Surrogate-model predictions

{"compound": "α-quartz SiO2", "space_group": "P3221, No. 154", "system": "complex of Sn incorporated on the Si sublattice and Lu incorporated on the Si sublattice (Sn_Si–Lu_Si)", "method": "ML-estimated hybrid DFT (HSE06)", "remark": "shallow levels aren't counted", "(+1/0) donor level above the valence band [eV]": 0.92}